Surrogate-model predictions

Crystal	Symmetry	Case	Method	Result
diamond cubic Si	-	Sc on the Si sublattice as a nearest neighbour of the Pd-on-Si substitution	ML-estimated HSE06	reaction energy gain for Pd_Si(+1) + Sc_Si(0) → Pd_Si–Sc_Si(+1) 1.48 eV
cubic diamond (C)	-	one Cl atom in an interstitial position directly beside one Hf atom in place of a host C atom	ML-estimated HSE06	binding energy in the neutral charge state 1.1 eV
cubic BAs	F-43m	nearest-neighbor pair of magnesium replacing a boron atom and substitutional carbon on the arsenic sublattice	surrogate HSE06	neutral-state association energy 0.66 eV
zinc-blende GaAs	F-43m	substitutional Cu on the Ga sublattice paired with interstitial Cl	ML-estimated HSE06	energy gain upon Cu_Ga(-2) + Cl_i(+1) → Cu_Ga–Cl_i(-1) 1.13 eV
wurtzite GaN	-	Hf occupying one Ga site adjacent to one C atom in place of a host Ga atom	surrogate HSE06	binding energy (attraction positive) for C_Ga(+1) + Hf_Ga(+1) + 2 e⁻ → C_Ga–Hf_Ga(0) 0.73 eV
HfZrO4	Pc	Cu_Zr substitution paired with a V_Hf vacancy, an ordered alloy	ML-predicted HSE06	charge-conserving binding energy for Cu_Zr(-2) + v_Hf(-4) → Cu_Zr–v_Hf(-6) -0.46 eV
β-Ga2O3	-	Mo on Ga's site next to interstitial K	estimated HSE06	charge-conserving binding energy for Mo_Ga(+2) + K_i(+1) → Mo_Ga–K_i(+3) -0.69 eV
4H-SiC	-	nearest-neighbour configuration of a single Hf atom replacing C and one F atom in place of a host C atom	ML-HSE06	binding energy with pair and constituents neutral 1.93 eV
zinc-blende GaSb	F-43m	Be_Ga-Sr_Ga pair	ML-estimated HSE06	neutral complex dissociation energy 0.17 eV
zinc-blende InP	-	Ga substituting for P and the S-on-P substitution on neighbouring sites	ML-estimated HSE06	binding energy associated with Ga_P(+1) + S_P(+1) → Ga_P–S_P(+2) -0.09 eV
β-Si3N4	P63/m	B occupying one Si site immediately neighbouring Zn at a site normally held by Si	ML-HSE06	binding energy for E_F pinned at the conduction band's bottom -1.05 eV
rock-salt MgO	-	Se on O's site next to interstitial Mg	surrogate HSE06	complex binding energy, Se_O(+1) + Mg_i(+2) → Se_O–Mg_i(+3) -0.49 eV
α-quartz SiO2	P3221	As on Si's site next to Ca on Si's site	estimated HSE06	neutral complex dissociation energy 3.96 eV
polar orthorhombic HfO2	-	substitutional Al on the Hf site with a single Li interstitial as its nearest neighbour	estimated HSE06	charge-conserving binding energy for Al_Hf(-1) + Li_i(+1) → Al_Hf–Li_i(0) 0.95 eV
zinc-blende AlAs	-	C_As-P_As complex	ML-HSE06	binding energy (positive if they attract) (Fermi level at mid-gap) -0.01 eV
InGaZnO4	P2/m	Be on Zn's site next to N on O's site, an ordered alloy	estimated HSE06	binding energy (positive if they attract) (Be_Zn(0) + N_O(0) → Be_Zn–N_O(0)) -0.01 eV
orthorhombic Si2N2O	-	Sc on Si's site next to interstitial F	ML-predicted HSE06	fixed-charge binding energy for Sc_Si(0) + F_i(+1) → Sc_Si–F_i(+1) 1.13 eV
CuAu-I ordered InGaAs2	P-4m2	P-on-In substitution and substitutional Ag on the Ga site on neighbouring sites, an ordered alloy	ML-predicted HSE06	complex binding energy with E_F at mid-gap 1.17 eV
monoclinic ZrO2	-	Cl on O's site next to Sn on Zr's site	ML-estimated HSE06	energy lowering upon pairing, Cl_O(+1) + Sn_Zr(0) → Cl_O–Sn_Zr(+1) 0.54 eV
θ-Al2O3	-	Ga on Al's site next to P on Al's site	ML-HSE06	binding energy of the neutral pair 0.07 eV
wurtzite ZnO	P63mc	C_O-Ca_Zn complex	ML-estimated HSE06	binding energy for all-neutral constituents -0.28 eV
wurtzite AlN	P63mc	complex of As at a N site and Ge on the Al site	estimated HSE06	binding energy when E_F lies at the valence band's top -1.22 eV
zinc-blende SiGe	-	empty Ge lattice site next to a single Sn atom replacing Ge, an ordered alloy	ML-predicted HSE06	binding energy with the Fermi level at the valence band's top 0.46 eV
quartz-type GeO2	-	nearest-neighbor pair of a vacant Ge site and C at a Ge site	ML-estimated HSE06	energy gain upon C_Ge(0) + v_Ge(-4) → C_Ge–v_Ge(-4) 0.91 eV
zinc-blende ZnTe	-	fluorine atom occupying a tellurium site next to yttrium on the zinc site	surrogate HSE06	binding energy at E_F = the valence band's top 0.33 eV
wurtzite BeO	-	Mg on the Be sublattice and Ba occupying one Be site on neighbouring sites	ML-HSE06	binding energy (positive if they attract) (Ba_Be(-2) + Mg_Be(-2) → Ba_Be–Mg_Be(-4)) 0.1 eV